According to ML-r2SCAN with HSE06 band edges, a Ba_{Ca} center in CaMg2RuH8 (P-3m1) (Δμ at the growth limit of lowest defect ΔH_f) (remark: further charges may be stable) has a formation energy ΔE_f with the Fermi level at the center of the bandgap of 0.61 eV.
According to ML-r2SCAN meta-GGA, Fr3Sc(SbO4)2 (C2/m) has an E_f of -2.02 eV atom⁻¹.
According to ML-r2SCAN+D3, non-crystalline Te0.54As0.38Ga0.08 (remark: a learned potential made the glass) has a formation energy of 0.04 eV atom⁻¹.
At the ML-r2SCAN+rVV10 level, Ba2SrCl6 (P-62m) shows an estimated band gap E_g of 5.55 eV.
At the ML-r2SCAN+rVV10 with HSE06 band edges level, an In_{Si} center in LiSi8As3 (P21/m) (Δμ at the growth limit of lowest defect ΔH_f) (remark: further charges may be stable) shows a formation energy ΔE_f with the Fermi level at the center of the bandgap of 1.06 eV.
At the ML-r2SCAN with HSE06 band edges level, a Si_{P} center in ordered GaAs0.5P0.5 (P-4m2) (remark: further charges may be stable) shows a (0/-) level relative to the valence band maximum of 0.05 eV.
At the ML-r2SCAN meta-GGA level, Y2ZnIrO6 (I4/m) shows a hole effective mass m_p* of 4.1 m_0.
According to ML-r2SCAN with HSE06 band edges, a H_{i} center in SnTe3O8 (Ia-3) (Δμ at the growth limit of lowest defect ΔH_f) (remark: further charges may be stable) has a formation energy ΔE_f with the Fermi level at the center of the bandgap of 0.30 eV.